At the ML-HSE level, Bi vacancy in Bi24V2O41 in P222 (remark: further charges may be stable) shows a charge-state transition level (+/0) referenced to the VBM of 0.76 eV. According to ML-r²SCAN, the a-SiO2/a-HfO2 heterostructure with a ternary oxide interlayer of 50 cation% P and 50 cation% Tl (remark: a learned potential made the glass; this method failed a lab check; the HfO2 is largely crystalline) has a threshold voltage shift ΔV_th of -0.945 V.